Predictions of a model fitted to DFT for known or invented materials (not calculations)

NiTe2/1L-HfS2 contact by ML-r²SCAN+rVV10 → work of separation without relaxation 0.28 J/m^2
amorphous Si78Sc15Ti7 oxide by ML-HSE06 (remark: a learned potential made the glass) → estimated energy gap including band tails 5.04 eV
phosphorus in copper at 650 K by ML-r²SCAN → GB segregation free energy -0.85 eV
film of Pb (111) on CaSnO3 (001) by ML-r²SCAN+rVV10 with HSE06 band edges → n-SBH 0.70 eV
Mg1 O2 V1 (#122), (1 1 1) surface by ML-r²SCAN → surface energy γ 1.46 J/m^2
H1 In1 Rb1 S9 Si1 Ta2 (#14) by ML-HSE06 → estimated E_gap 1.61 eV
zinc selenate (ZnSeO4) (#62), at T = 300 K by ML-r²SCAN → monoisotopic lattice thermal conductivity 1.75 W/mK
Cd1 P1 Sb1 (#5), hydrogen interstitial defect (H(i)) by ML-HSE06 (remark: further charges may be stable) → charge-state transition level (+1/0) referenced to the VBM 0.71 eV
La3ZrO (Pm-3m) by ML-r²SCAN → G 32.5 GPa
PtSn(NH3)4Cl6 (Cmce) by ML-r²SCAN+rVV10 → estimated E_gap 2.21 eV
Ag2 P2 S6 Ti1 (#15) by ML-r²SCAN+rVV10 → hole effective mass mp* 1.48 mₑ
Ta3B4 on CdS(000-1) by ML-r²SCAN with HSE06 band edges (remark: this method failed a lab check) → n-SBH 0.40 eV